Estimated by a model fitted to DFT

compound; theory; remark; ideal work of separation [J m⁻²]
P6_3/mmc Zn(0001)/F-43m CuBr(110); ML-r²SCAN+rVV10; this method failed a lab check: work of separation; 0.6
P4/mmm Sr2Nb5O9(001) on I41/amd ThCl4(101); ML-r²SCAN+rVV10; this method failed a lab check: work of separation; 0.94
Pmn2_1 Ag3AsS4(110)/C2/c ZnSiO3(110); ML-r²SCAN+rVV10; -; 0.37
Im-3m Mo(110)/Pm-3n V3Ge(110); ML-r²SCAN+rVV10; -; 5.4
Pnma PdGe(111)/R-3m KLaO2(0001); ML-r²SCAN+rVV10; this method failed a lab check: work of separation; 0.53
P6_3/mmc AuSn(10-10)/Ibam Na3AgO2(001); ML-r²SCAN+rVV10; this method failed a lab check: work of separation; 0.88
I-43m Ca4Al6O13(100)/I4/mmm Sr2ZnN2(001); ML-r²SCAN+rVV10; -; 1.46
Na(110) on YPO4(100) (zircon structure); ML-r²SCAN+rVV10; this method failed a lab check: a work of adhesion's change between two substrates; 0.65
Fm-3m Co2MnSn(110)/P4/nmm LaOBr(001); ML-r²SCAN+rVV10; this method failed a lab check: work of separation; 0.34
Pnma IrSi(101) on P63/mmc Cr2AlC(0001); ML-r²SCAN+rVV10; -; 4.76
R-3m AgScO2(11-20) on Fm-3m LiCl(100); ML-r²SCAN+rVV10; -; 0.65
Im-3m Li(111)/Fd-3m MgCu2(111); ML-r²SCAN+rVV10; -; 2.38
I-4 Ni3P(110) on P4/mmm BaNb4O6(100); ML-r²SCAN+rVV10; -; 2.68
P6/mmm VB2(10-12) on P-6m2 MoC(10-10); ML-r²SCAN+rVV10; -; 4.32
Pm-3m TlBr(110)/P6_3/mmc CaIn2P2(10-10); ML-r²SCAN+rVV10; -; 0.39
I-4 ZnAl2Se4(100) on P63mc GaN(11-20); ML-r²SCAN+rVV10; -; 0.47